S-site N (NS) in Cu4Na2S3 (space group C2/m) was studied in ML-r2SCAN with HSE06 band edges (remark: further charges may be stable), where its transition level above valence band (0/-1) equals 0.07 eV.